Estimates for ideal, clean interfaces

ML-predicted r2SCAN+rVV10 run on Fd-3m C(100) on Pnma MoO3(100) finished: work per unit area to separate the interface into two free surfaces = 2.1 J m⁻²
ML-predicted r2SCAN+rVV10 run on BaSiN2(010) covered by ScSe(100) (remark: this method failed a lab check: work of separation) finished: work per unit area to separate the interface into two free surfaces = 0.4 J m⁻²